Output of a DFT surrogate for possibly hypothetical materials

- trigonal tin disulfide(0001) (space group P-3m1): ML-r2SCAN+rVV10 predicted band gap energy at the crystal face 1.76 eV